Machine-learning estimates, not calculations

estimated HSE gives S on N's site next to interstitial Be in beta-Si3N4 (P63/m) a pair binding energy (energy cost of separating the pair) for S_N[-] + Be_i[0] -> (S_N–Be_i)[-] of 1.53 eV.
ML-estimated HSE predicts that a defect pair of a carbon-for-oxygen substitution and a potassium-for-lanthanum substitution in hexagonal La2O3 has a pair binding energy (energy cost of separating the pair) for C_O[2-] + K_La[2-] -> (C_O–K_La)[4-] of -0.94 eV.
ML-HSE gives a defect pair of phosphorus at a substitutional site and the vanadium interstitial in Si a pair binding energy (energy cost of separating the pair) for neutral defects of 0.51 eV.
ML-predicted HSE predicts that a defect pair of an antimony-for-gallium substitution and the chromium interstitial in GaN has a pair binding energy (energy cost of separating the pair) for Sb_Ga[2+] + Cr_i[0] + e⁻ -> (Sb_Ga–Cr_i)[+] of 0.48 eV.
ML-predicted HSE gives a defect pair of a chlorine-for-oxygen substitution and a vacant oxygen site in cubic Y2O3 a pair binding energy (energy cost of separating the pair) for Cl_O[+] + Va_O[0] -> (Cl_O–Va_O)[+] of 0.23 eV.
ML-HSE gives In on Cd's site next to interstitial Cu in zinc-blende CdTe (F-43m) a pair binding energy (energy cost of separating the pair) for In_Cd[+] + Cu_i[+] + 2 e⁻ -> (In_Cd–Cu_i)[0] of -0.19 eV.
surrogate HSE predicts that a defect pair of germanium at a substitutional site and the oxygen interstitial in cubic diamond (C) has a pair binding energy (energy cost of separating the pair) for Ge_C[0] + O_i[0] + h⁺ -> (Ge_C–O_i)[+] of 0.27 eV.
estimated HSE gives Re on Sn's site next to interstitial K in rutile SnO2 (P42/mnm) a pair binding energy (energy cost of separating the pair) for Re_Sn[3+] + K_i[+] -> (Re_Sn–K_i)[4+] of -1 eV.
ML-HSE gives Ge on Mo's site next to Si on Mo's site in 2H-MoS2 (P63/mmc) a pair binding energy (energy cost of separating the pair) for Ge_Mo[0] + Si_Mo[0] -> (Ge_Mo–Si_Mo)[0] of 0.18 eV.
ML-predicted HSE predicts that F on O's site next to Re on Al's site in θ-Al2O3 (C2/m) has a pair binding energy (energy cost of separating the pair) for F_O[-] + Re_Al[-] -> (F_O–Re_Al)[2-] of 1.17 eV.
ML-predicted HSE predicts that a defect pair of the iron interstitial and interstitial oxygen in baddeleyite (ZrO2) has a pair binding energy (energy cost of separating the pair) for Fermi energy at the conduction band edge of 0.09 eV.
surrogate HSE gives a defect pair of a silver-for-germanium substitution and a sodium-for-germanium substitution in rutile GeO2 (P42/mnm, no. 136) a pair binding energy (energy cost of separating the pair) for Ag_Ge[2-] + Na_Ge[3-] -> (Ag_Ge–Na_Ge)[5-] of -1.45 eV.
surrogate HSE predicts that a defect pair of a hafnium-for-boron substitution and a manganese-for-boron substitution in h-BN has a pair binding energy (energy cost of separating the pair) for Hf_B[+] + Mn_B[0] -> (Hf_B–Mn_B)[+] of 0.81 eV.
surrogate HSE gives a defect pair of a vacant tellurium site and a vacant zinc site in ZnTe a pair binding energy (energy cost of separating the pair) for neutral defects of 3.09 eV.
ML-HSE gives a defect pair of an arsenic-for-oxygen substitution and a scandium-for-indium substitution in bixbyite In2O3 (Ia-3, no. 206) a pair binding energy (energy cost of separating the pair) for Fermi energy at the conduction band edge of -0.04 eV.
estimated HSE gives Cl on As's site next to Cl on As's site in zinc-blende AlAs (F-43m) a pair binding energy (energy cost of separating the pair) for Cl_As[2+] + Cl_As[2+] -> (Cl_As–Cl_As)[4+] of -1.14 eV.